According to ML-r2SCAN meta-GGA, Ba2Ag4Au3In (space group P-4m2) has a plasma energy ħω_p of 4.05 eV.

At the ML-r2SCAN meta-GGA level, ZrNiRhZn (space group I-4m2) shows a plasma energy ħω_p of 4.66 eV.

At the ML-r2SCAN meta-GGA level, ZnPd12W2Au5 (space group P-62m) shows a plasma energy ħω_p of 3.39 eV.

At the ML-r2SCAN meta-GGA level, Ti6Zn2TcNiRu2 (space group P-1) shows a plasma energy ħω_p of 2.34 eV.

According to ML-r2SCAN meta-GGA, In6Ni2Zn (space group Immm) has a plasma energy ħω_p of 5.56 eV.

At the ML-r2SCAN meta-GGA level, Nb2Rh3Tl (space group Fmmm) shows a plasma energy ħω_p of 3.82 eV.

At the ML-r2SCAN meta-GGA level, BaCaGa2Si2 (space group P6_3/mmc) shows a plasma energy ħω_p of 3.54 eV.

At the ML-r2SCAN meta-GGA level, HfZrZn2Al (space group Amm2) shows a plasma energy ħω_p of 3.42 eV.

At the ML-r2SCAN meta-GGA level, Y6CrCoNi3Ru5 (space group Fm-3m) shows a plasma energy ħω_p of 2.96 eV.

At the ML-r2SCAN meta-GGA level, Fe2CoGa4 (space group C2/m) shows a plasma energy ħω_p of 2.82 eV.

At the ML-r2SCAN meta-GGA level, Na3Pd4H9 (space group R-3m) shows a plasma energy ħω_p of 4.67 eV.

At the ML-r2SCAN meta-GGA level, Zr4MnIrP2 (space group C2/m) shows a plasma energy ħω_p of 2.31 eV.

At the ML-r2SCAN meta-GGA level, Y6CN3 (space group P21/m) shows a plasma energy ħω_p of 1.91 eV.

According to ML-r2SCAN meta-GGA, Li4MnVCo4Ge5 (space group R-3m) has a plasma energy ħω_p of 2.50 eV.

At the ML-r2SCAN meta-GGA level, Cr3V2Zn (space group P4/mmm) shows a plasma energy ħω_p of 3.05 eV.

According to ML-r2SCAN meta-GGA, Zr2Ag2B (space group P4/mbm) has a plasma energy ħω_p of 3.04 eV.

At the ML-r2SCAN+rVV10 level, YAl5Sn6 (space group C2/m) shows a plasma energy ħω_p of 5.69 eV.

At the ML-r2SCAN meta-GGA level, La2Pt4PdGa3 (space group P-4m2) shows a plasma energy ħω_p of 3.71 eV.

According to ML-r2SCAN meta-GGA, Fe5Pt (space group P4/mmm) has a plasma energy ħω_p of 6.01 eV.

According to ML-r2SCAN meta-GGA, NiRuIr6 (space group P4_2mc) has a plasma energy ħω_p of 5.98 eV.

According to ML-r2SCAN meta-GGA, Ba3Al2Zn5In5Pd6 (space group Cm) has a plasma energy ħω_p of 3.97 eV.

According to ML-r2SCAN meta-GGA, Ni5InZn4 (space group P4/mmm) has a plasma energy ħω_p of 5.75 eV.

At the ML-r2SCAN meta-GGA level, Zr4TiZn (space group Cmmm) shows a plasma energy ħω_p of 2.86 eV.

At the ML-r2SCAN meta-GGA level, Cu6AlSn (space group C2/m) shows a plasma energy ħω_p of 7.73 eV.

At the ML-r2SCAN meta-GGA level, Y2Zr3Sc6Si7 (space group I-4m2) shows a plasma energy ħω_p of 1.78 eV.

At the ML-r2SCAN meta-GGA level, Cu2NiAlS4 (space group C2) shows a plasma energy ħω_p of 1.17 eV.

At the ML-r2SCAN meta-GGA level, NbCo3B2 (space group P6/mmm) shows a plasma energy ħω_p of 4.47 eV.

At the ML-r2SCAN meta-GGA level, U3Rh3Sb4 (space group I-43d) shows a plasma energy ħω_p of 1.06 eV.

According to ML-r2SCAN meta-GGA, Zr6WPd5 (space group Immm) has a plasma energy ħω_p of 3.85 eV.

At the ML-r2SCAN meta-GGA level, Sb3Ni (space group Immm) shows a plasma energy ħω_p of 5.84 eV.

According to ML-r2SCAN meta-GGA, SrTi10Re8Au3 (space group Pmmm) has a plasma energy ħω_p of 3.00 eV.

According to ML-r2SCAN meta-GGA, SiSc2Pd4Zn (space group R-3m) has a plasma energy ħω_p of 4.53 eV.